amorphous Ge₀.₈₅Al₀.₁₃Ca₀.₀₂O₁.₉₂ / ML-r2SCAN+rVV10 (remark: a learned potential made the glass) / mass density: 3.6 g cm⁻³
(1 0 0) triclinic ScCu₂HgSbTe₃Se₆ surface (space group P1̄, #2), from the bulk band edges / ML-r2SCAN+rVV10 / VBM depth below vacuum: 5.1 eV